# Output of a DFT surrogate for real and hypothetical materials (not first-principles results)

With ML-r2SCAN with HSE06 band edges, we obtain for In₂AsP(110) with a Ni₃Ge overlayer (remark: this method failed a lab check) an E_c − E_F at the interface of -0.09 eV.
Calculations on CsTmTe₂ (P6₃/mmc) with ML-r2SCAN+rVV10 yield a hole effective mass of 0.60 mₑ.
Calculations on a Mn atom occupying an In lattice site in CuZn₂InS₄ (I4̄2m) with an ML model of the study of a defect (r2SCAN, against HSE06's band edges, with one trapped carrier's self-interaction removed) (remark: further charges may be stable) yield an E_f(defect) at E_F = (E_V + E_C)/2 for the most favorable chemical potentials of 0.07 eV.
Calculations on RbLiTiO3 (C2/c) with ML-r²SCAN yield an incompressibility of 68 GPa.
With ML-r2SCAN+rVV10, we obtain for the Mo(110)/monolayer MoSi₂N₄ contact an ideal work of separation (unrelaxed) of 0.87 J/m².
Calculations on the Al₂O₃–Hf₃Au interface with ML-r²SCAN (remark: a learned potential made the glass) yield a work of separation W_sep without relaxation of 3.16 J/m².
With ML-r²SCAN, we obtain for YAg8In3 (P3m1) (remark: without LO-TO splitting) a highest Γ-point phonon frequency of 194 1/cm.
Calculations on InSnBi₂ (Fm3̄m) with ML-r2SCAN+rVV10, quasi-harmonic to first order yield a mean linear thermal expansion coefficient at 300 K from r2SCAN of 23.3 ppm/°C.
Calculations on Zn₂FeSeO₆ (P1̄) with ML-r2SCAN+U (remark: without LO-TO splitting) yield a highest Γ-point phonon frequency of 725 1/cm.
Calculations on a P atom occupying a Se lattice site in TeSe (P1) (optimal growth conditions for forming the defect) with ML-r2SCAN+rVV10 with HSE06 band edges (remark: further charges may be stable) yield a defect formation energy at mid-gap of 0.74 eV.
With ML-r2SCAN+rVV10, we obtain for Sc₂HgSb₄ (P4̄m2) a ΔH_f of -0.53 eV/atom.
Calculations on a neutral O vacancy in Y6Zr8Ag15O20 (Pm) (O-rich) with ML-r²SCAN yield a ΔE_f of 5.77 eV.
With ML-r2SCAN+rVV10, we obtain for a dilute Cu solute in Sb (R-3m) an enthalpy of solution from the pure element of 1.14 eV.
Calculations on Si₂ON₂(100) surface (Imm2) (from the bulk band edges) with ML-r²SCAN yield an ionization potential (IP) of 9.15 eV.
With ML-r²SCAN, we obtain for Si(100) with a Sc₅Sn₃ overlayer, with Se segregated at the interface an interface energy per unit area of -0.08 J/m².
With ML-r²SCAN, we obtain for GaP(110) with a TiPdGe overlayer an interface energy per unit area of 0.77 J/m².